Values estimated by a neural network for real and hypothetical materials (not simulated directly).

| crystal | space group | functional | remark | result |
|---|---|---|---|---|
| GaTa3N6 | Cm | ML-evGW0 | - | estimated band gap 2.25 eV |
| Cs4BN2Cl | P321 | ML-DFT-r2SCAN | - | formation energy -0.94 eV/atom |
| P4/mmm TaRu(110) on F-43m GaSb(110) | - | ML-r2SCAN+rVV10 with HSE06 band edges | this method failed a lab check | electron barrier 0.33 eV |
| Ba2GaAgO6 | R32 | ML-r2SCAN, quasi-harmonic to first order | - | mean linear thermal expansion at 300 K by r2SCAN 12.5 10⁻⁶/K |